Learned estimates of DFT results for known or invented materials (not simulated directly):

Compound, Theory, Remark, Ideal work of separation (W_sep) [J/m^2]
rock-salt lithium iodide (110)/orthorhombic Na2PtO2(001) stack, ML-r2SCAN+rVV10, this method failed a lab check, 0.5
"hexagonal niobium diboride (0001)/MoSi2-type TaNi2(112) stack, coincidence cell 3", ML-r2SCAN+rVV10, this method failed a lab check, 5.3
"Pm-3m TiRe(110) on F-43m GaP(111)A, fit 2", ML-r2SCAN+rVV10, this method failed a lab check, 3.2
hexagonal tungsten carbide (10-10)/orthorhombic calcium titanate (100) stack, ML-r2SCAN+rVV10, this method failed a lab check, 1.2
hexagonal aluminum nitride (10-10)/rhombohedral SrZrN2(10-14) stack, ML-r2SCAN+rVV10, this method failed a lab check, 1.7
"Fm-3m Mg2Ge(110) on Fm-3m Cu(111), fit 3", ML-r2SCAN+rVV10, this method failed a lab check, 2.1
tetragonal tin dioxide (110)/cubic V3Sb(110) stack, ML-r2SCAN+rVV10, this method failed a lab check, 4.4
rhombohedral bismuth(0001)/orthorhombic Cu2HgSiTe4(110) stack, ML-r2SCAN+rVV10, this method failed a lab check, 0.3
tetragonal tantalum tetratelluride (100)/α-Li3N(10-10) stack, ML-r2SCAN+rVV10, this method failed a lab check, 0.6
cubic iron(100)/cubic boron arsenide (110) stack, ML-r2SCAN+rVV10, this method failed a lab check, 2.4
Pm-3m Cu3Au(110) on F-43m BeSe(110), ML-r2SCAN+rVV10, this method failed a lab check, 1.0
"fcc gold(110)/orthorhombic nickel monosilicide (001) stack, coincidence cell 3", ML-r2SCAN+rVV10, this method failed a lab check, 2.8
orthorhombic bismuth indate (100)/cubic tantalum carbide (100) stack, ML-r2SCAN+rVV10, this method failed a lab check, 1.9
R-3m B6P(10-11) on Fm-3m YN(100), ML-r2SCAN+rVV10, this method failed a lab check, 1.4
rock-salt erbium arsenide (100)/tetragonal Ta2Se(001) stack, ML-r2SCAN+rVV10, this method failed a lab check, 0.5
orthorhombic dicobalt silicide (001)/rhombohedral magnesium titanate (0001) stack, ML-r2SCAN+rVV10, this method failed a lab check, 1.0
Pm-3m YZn(110) on Pm-3m ScPt3(111), ML-r2SCAN+rVV10, this method failed a lab check, 3.7
Pa-3 ZnSe2(100) on Cmc21 K2S3(100), ML-r2SCAN+rVV10, this method failed a lab check, 0.5
monoclinic tantalum diarsenide (20-1)/cubic gallium arsenide (110) stack, ML-r2SCAN+rVV10, this method failed a lab check, 1.0
monoclinic Zn3Mo2O9(001)/cubic lead sulfide (100) stack, ML-r2SCAN+rVV10, this method failed a lab check, 0.6
orthorhombic ditungsten carbide (010)/indium monoselenide (0001) (P-6m2) stack, ML-r2SCAN+rVV10, this method failed a lab check, 1.4
rutile iridium oxide (100)/hexagonal tungsten carbide (10-10) stack, ML-r2SCAN+rVV10, this method failed a lab check, 3.5
"Pm-3m Pd3Sn(111) on Fd-3m Si(100), fit 2", ML-r2SCAN+rVV10, this method failed a lab check, 2.9
rock-salt magnesium oxide (100)/orthorhombic AuSn4(001) stack, ML-r2SCAN+rVV10, this method failed a lab check, 0.5
Im-3m Ta(111) on I4/mmm TiAl3(112), ML-r2SCAN+rVV10, this method failed a lab check, 3.6
trigonal titanium ditelluride (0001)/hexagonal SrP(10-10) stack, ML-r2SCAN+rVV10, this method failed a lab check, 0.8
CsCl-type PrCd(111)/tetragonal niobium arsenide (001) stack, ML-r2SCAN+rVV10, this method failed a lab check, 3.0
Pm-3m KMnF3(110) on R-3m YOF(0001), ML-r2SCAN+rVV10, this method failed a lab check, 0.8
rutile ruthenium dioxide (100)/AlB2-type ytterbium disilicide (10-11) stack, ML-r2SCAN+rVV10, this method failed a lab check, 3.5
CaFe2O4-type strontium yttrium oxide (001)/rhombohedral Sb2Te2Se(0001) stack, ML-r2SCAN+rVV10, this method failed a lab check, 0.4
cubic lead telluride (100)/monoclinic zinc pyrovanadate (110) stack, ML-r2SCAN+rVV10, this method failed a lab check, 0.4
rhombohedral CuRhO2(01-12)/chalcopyrite CuBS2(103) stack, ML-r2SCAN+rVV10, this method failed a lab check, 1.1